Estimated by a model fitted to DFT

Task: estimate the ML-estimated HSE06 result for a complex of a missing Si atom and a Cr atom at an interstitial site in 4H-SiC.
Answer: binding energy associated with v_Si(-1) + Cr_i(+1) → v_Si–Cr_i(0) 4.2 eV

Task: estimate the surrogate HSE06 result for substitutional Si on the Hf site with B on the Hf sublattice as its nearest neighbour in monoclinic HfO2 (P21/c).
Answer: binding energy of the +2 complex 1.1 eV

Task: estimate the estimated HSE06 result for the first-neighbour pair formed by an interstitial Cl atom and the Ti_W substitutional defect in 2H-WS2 (P63/mmc).
Answer: stabilization energy of the pair in Ti_W(-2) + Cl_i(+1) → Ti_W–Cl_i(-1) 1.68 eV

Task: estimate the ML-predicted HSE06 result for a hydrogen atom at an interstitial site beside a tungsten atom occupying a zinc site in InGaZnO4 (P2/m) (an ordered alloy).
Answer: fixed-charge binding energy for W_Zn(+2) + H_i(+1) → W_Zn–H_i(+3) -0.51 eV

Task: estimate the estimated HSE06 result for Cd occupying one Zr site and In on the Hf sublattice on neighbouring sites in Hf0.5Zr0.5O2 in hafnia's polar orthorhombic form, with Hf and Zr in alternate (001) planes.
Answer: binding energy (positive if they attract) (between neutral defects) 0.6 eV

Q: What does ML-predicted HSE06 give for a N atom at an interstitial site beside Zn replacing an Al atom in sapphire (Al2O3)?
A: The neutral complex dissociation energy is 2.55 eV.

Q: What does ML-estimated HSE06 give for the S_C-F_i pair in cubic diamond (C)?
A: The binding energy (positive if they attract) (S_C(0) + F_i(-1) → S_C–F_i(-1)) is 1.03 eV.

Q: What does estimated HSE06 give for a single Ga atom replacing Si immediately neighbouring C on the Si sublattice in zinc-blende SiGe (F-43m) (an ordered alloy)?
A: The association energy for C_Si(0) + Ga_Si(-1) → C_Si–Ga_Si(-1) is 0.09 eV.

Task: estimate the ML-predicted HSE06 result for a complex of one Cr atom in an interstitial position and Br occupying one As site at nearest-neighbour separation in cubic BAs.
Answer: energy lowering upon pairing, Br_As(+1) + Cr_i(+1) → Br_As–Cr_i(+2) 0.12 eV

Q: What does ML-estimated HSE06 give for the Sc_Ga-N_i pair in wurtzite GaN?
A: The energy lowering upon pairing, Sc_Ga(0) + N_i(-1) → Sc_Ga–N_i(-1) is 0.68 eV.

Q: What does surrogate HSE06 hybrid DFT give for C on Si's site next to interstitial vanadium (V, which isn't a vacancy) in diamond cubic Si (Fd-3m)?
A: The pairing energy (positive if bound) for p-type limit, EF = Ev is -0.03 eV.

Q: What does estimated HSE06 give for the 1NN complex of substitutional B on the W site with Nb occupying one W site in 2H-WSe2 (P63/mmc)?
A: The binding energy (positive if they attract) (between neutral defects) is 0.38 eV.

Q: What does estimated HSE06 give for a complex of Al in place of one Ge atom and Te replacing a Ge atom in germanium?
A: The binding energy of the complex formed via Al_Ge(-1) + Te_Ge(+2) → Al_Ge–Te_Ge(+1) is 0.84 eV.

Task: estimate the estimated HSE06 result for a complex of interstitial Cu and Sc occupying one B site at nearest-neighbour separation in BN (F-43m).
Answer: pair binding energy for a Fermi level at the valence band's top 0.58 eV

Task: estimate the ML-HSE06 result for the As_N-Zn_Al complex in wurtzite AlN.
Answer: charge-conserving binding energy for As_N(+1) + Zn_Al(-1) → As_N–Zn_Al(0) 1.29 eV

Task: estimate the ML-HSE06 result for the Ta_Zr substitutional defect paired with As at a site normally held by O at nearest-neighbour distance in monoclinic ZrO2.
Answer: complex binding energy for total charge +3 -0.09 eV

Task: estimate the ML-estimated HSE06 result for substitutional Zr on the Si sublattice beside Ca at a Si site in α-quartz SiO2.
Answer: fixed-charge binding energy for Ca_Si(+1) + Zr_Si(0) → Ca_Si–Zr_Si(+1) 0.68 eV

Task: estimate the estimated HSE06 result for Ba on Ga's site next to S on O's site in beta-Ga2O3.
Answer: binding energy (attraction positive) for Ba_Ga(-1) + S_O(+2) → Ba_Ga–S_O(+1) 1.44 eV

Q: What does ML-predicted HSE06 give for the Y_Si-Zr_Si pair in β-Si3N4?
A: The binding energy evaluated at the valence band's top is 0.4 eV.

Task: estimate the ML-predicted HSE06 result for B on Si's site next to Re on Hf's site in zircon-type HfSiO4.
Answer: energy lowering upon pairing, B_Si(-1) + Re_Hf(-3) → B_Si–Re_Hf(-4) -0.82 eV

Q: What does ML-estimated HSE06 give for the first-neighbour pair formed by C occupying one In site and W on the In sublattice in zinc-blende InP?
A: The binding energy (positive if they attract) (C_In(+1) + W_In(0) → C_In–W_In(+1)) is 0.59 eV.

Task: estimate the ML-estimated HSE06 result for an interstitial Ni atom in the first coordination shell of the Sn_Ga substitutional defect in zinc-blende GaP.
Answer: binding energy, neutral complex from neutral partners 0.05 eV

Q: What does ML-HSE06 give for the Mg_Ge-C_i pair in hexagonal GeO2?
A: The fixed-charge binding energy for Mg_Ge(0) + C_i(+2) → Mg_Ge–C_i(+2) is 2.47 eV.